formula	method	valence offset (film less substrate) [eV]
R-3 ScCl3(0001) on Pna21 LiB3O5(100)	ML-r²SCAN+rVV10 with HSE06 band edges	0.6